KTa0.5Nb0.5O3/Ba0.5Pb0.5Zr0.75Ge0.25O3 on PbSnO3(001)
functional: an ML model of a dielectric-dependent hybrid with spin–orbit coupling
remark: this method failed a lab check
conduction band offset ΔE<sub>c</sub> (positive if lower in KTa<sub>0.5</sub>Nb<sub>0.5</sub>O<sub>3</sub>): 1.68 eV

melt-quenched amorphous Al<sub>0.61</sub>W<sub>0.39</sub>O<sub>x</sub>N<sub>y</sub> (N/(N+O) = 0.58)
functional: ML-r2SCAN+rVV10
remark: a learned potential made the glass
formation energy E<sub>f</sub>: -1.77 eV atom⁻¹